- C10H9CdNO8 (space group P-1, No. 2): ML-r2SCANh static dielectric constant 4.8